Rough figures, taken from calculations and perturbed at random

## HfO2 [Pca21], Si replacing a Hf atom next to substitutional Y on the Hf sublattice
approximate HSE06 results
ε(-1/-3) above the valence band maximum: 5.22 eV